Approximate values: calculated results with some random noise added.

Evaluating the shift of the VBO and CBO (In0.5Al0.5As − In0.5Ga0.5As) for In0.5Al0.5As on (001) In0.5Ga0.5As with N substitution for As at the interface (1.44×10¹⁴/cm²) with approximate HSE06 gives about 0.02 eV.
The shift of the VBO and CBO (In0.5Ga0.5P − GaAs) for an interstitial hydrogen atom at the interface of In0.5Ga0.5P grown on (001)-oriented GaAs (1.56×10¹⁴/cm²), according to approximate HSE06, is about 0.02 eV.
Our approximate r²SCAN estimate of the shift of the VBO and CBO (In0.5Al0.5As − InP) for the Bi-for-As or Bi-for-P substitution at the heterointerface of In0.5Al0.5As on (001)-oriented InP (0.72×10¹⁴/cm²) is about -0.02 eV.
Checked the approximate HSE06 band line-up shift (Si0.75Ge0.25 minus Si) for C in place of Ge or Si at the interface of Si0.75Ge0.25 on Si(110) (1.19×10¹⁴ per cm²) (remark: the alloy is an ordered stand-in) and got 0.0 eV.
The value we adopt for the approximate HSE06 band line-up shift (GaP minus Si) of the GaP/Si(001) interface containing O interstitials (1.69×10¹⁴/cm²) is 0.05 eV.
Density functional theory with approximate HSE06 puts the change in band lineup (Ge minus Si0.25Ge0.75) for Ge on (001)-oriented Si0.25Ge0.75 with C occupying Ge or Si lattice sites at the interface (1.59×10¹⁴/cm²) (remark: the alloy is an ordered stand-in) at about -0.05 eV.
The approximate r²SCAN number for the change in band lineup (Si minus Si0.75Ge0.25) of the Si/Si0.75Ge0.25(001) heterostructure with C replacing an interfacial Ge or Si atom (1.66×10¹⁴/cm²) (remark: the alloy is an ordered stand-in) is about 0.00 eV.
With exchange and correlation described by approximate r²SCAN, the band line-up shift (GaP minus Si) for the GaP/Si(001) interface containing O interstitials (0.84×10¹⁴/cm²) is -0.01 eV.
In the case of Al0.25Ga0.75As on (001) GaAs with Bi substitution for As at the interface (0.78×10¹⁴/cm²), the shift of the VBO and CBO (Al0.25Ga0.75As − GaAs) from approximate r²SCAN is -0.01 eV.
The shift of the VBO and CBO (Al0.5Ga0.5As − GaAs) that approximate r²SCAN assigns to P in place of As at the interface of Al0.5Ga0.5As on GaAs(001) (0.78×10¹⁴ per cm²) is 0.00 eV.
If approximate r²SCAN is used for Al0.25Ga0.75N on (0001) GaN with Sb substitution for N at the interface (2.85×10¹⁴/cm²), the resulting shift of the VBO and CBO (Al0.25Ga0.75N − GaN) is about -0.14 eV.
